Estimates, from a fitted model

# ML-estimated volume per atom [Å³]; ML-estimated Knoop hardness [HV]; ML-estimated formation enthalpy [eV atom⁻¹]; ML-estimated characteristic Debye temperature [K]
Sr3NaTa0.75Nb0.25O6: 14.70 640 -3.1 388
Y2CaTe2S2O14: 13.91 415 -2.3 332
OCl3: 24.2 79 -0.15 160
K4H6Ti6I5NO2: 19.68 267 -1.2 223
RbSrLuTe3: 36.4 123 -1.6 160
SeAuBr8: 32.8 55 -0.16 108
Li3GdIn2O6 (P21/c, no. 14): 11.41 520 -2.4 436
KTa(AsO4)2: 15.59 436 -2.1 299